Output of a DFT surrogate (not first-principles results):

[ML-r2SCAN+rVV10 with HSE06 band edges] Pnma Ir2Si(100) on F-43m BeS(111)A, fit 2 (remark: this method failed a lab check): barrier height ΦBn = 1.97 eV
[ML-r2SCAN+rVV10 with HSE06 band edges] HfS3 in P2_1/m, fluorine dopant on a sulfur site (remark: further charges may be stable): (0/-1) thermodynamic transition level above the valence band edge = 1.75 eV
[ML-r2SCAN+rVV10 with HSE06 band edges] P-3m1 SrZn2As2(0001) covered by F-43m GaP(110): valence band offset ΔEv (positive if lower in SrZn2As2) = -0.54 eV
[ML-r2SCAN+rVV10] SnBrF3(100) surface in Cmc2_1: VBM depth below vacuum = 8.46 eV